Surrogate-model predictions

At the ML-predicted r2SCAN+rVV10 level, Rh(001) on Mo2N(100) (anti-anatase structure) (remark: this method has passed no lab check, and failed one on pairs that react) shows a work of separation of 4.34 J/m².
At the ML-predicted r2SCAN+rVV10 level, the cubic NbN(100)/β-Co(111) interface shows a work of separation of 2.79 J/m².
According to ML-predicted r2SCAN+rVV10, Cmcm Sr3Sn2O7(100) on P-3m1 CaZn2As2(10-11) has a work of separation of 0.87 J/m².
At the ML-predicted r2SCAN+rVV10 level, the orthorhombic AuSn4(010)/orthorhombic GeS(100) interface (remark: this method failed a lab check: work of separation) shows a work of separation of 0.43 J/m².
At the ML-predicted r2SCAN+rVV10 level, the cubic ZrO2(111)/rhombohedral GeSb2Te4(0001) interface shows a work of separation of 0.33 J/m².
According to ML-predicted r2SCAN+rVV10, I4/mmm Na2HgO2(001) on Fm-3m K2PdCl6(100) has a work of separation of 0.3 J/m².
According to ML-predicted r2SCAN+rVV10, the Sr(001)/TiSi-ended Ti5Si3(0001) (Mn5Si3 type) interface (remark: this method has passed no lab check, and failed one on pairs that react) has a work of separation of 1.74 J/m².
According to ML-predicted r2SCAN+rVV10, the cubic LuMg(100)/tetragonal YB4(001) interface has a work of separation of 6.13 J/m².
According to ML-predicted r2SCAN+rVV10, the tetragonal CoPt(001)/tetragonal HfSiS(001) interface has a work of separation of 2.09 J/m².
According to ML-predicted r2SCAN+rVV10, the tetragonal TaRu(101)/orthorhombic CaCl2(100) interface (remark: this method failed a lab check: work of separation) has a work of separation of 0.78 J/m².
According to ML-predicted r2SCAN+rVV10, the Sr(111)/Si-ended V3Si(111) (A15 type) interface (remark: this method has passed no lab check, and failed one on pairs that react) has a work of separation of 1.69 J/m².
According to ML-predicted r2SCAN+rVV10, P4/mmm MnIr(112) on R-3 ZnTiO3(10-14) (remark: this method failed a lab check: work of separation) has a work of separation of 1.85 J/m².
According to ML-predicted r2SCAN+rVV10, Pm-3m RuAl(111) on Pm-3m SmRh(111) has a work of separation of 4.18 J/m².
At the ML-predicted r2SCAN+rVV10 level, the trigonal BaZnO2(01-12)/cubic Li2S(110) interface shows a work of separation of 0.97 J/m².
At the ML-predicted r2SCAN+rVV10 level, Fm-3m Co2MnSn(110) on Fm-3m CoSi2(110) shows a work of separation of 3.85 J/m².
According to ML-predicted r2SCAN+rVV10, the hexagonal NiAs(10-10)/rhombohedral B6P(10-11) interface (remark: this method failed a lab check: work of separation) has a work of separation of 2.61 J/m².